Estimated by a model fitted to DFT

| Compound | Functional | Remark | Interfacial work of separation [J/m^2] |
|---|---|---|---|
| Ti$_5$Si$_3$(10$\bar{1}$1) deposited on PdTe(0001) | estimated r2SCAN+rVV10 | - | 3.71 |
| P6/mmm HfB2(10-11) on Fm-3m Li2Te(110) | estimated r2SCAN+rVV10 | this method failed a lab check: work of separation | 1.21 |
| LiGa(111) deposited on Na$_3$OCl(100) | estimated r2SCAN+rVV10 | this method failed a lab check: work of separation | 1.03 |
| Pd(100) deposited on La$_2$BiO$_2$(103) | estimated r2SCAN+rVV10 | - | 2.31 |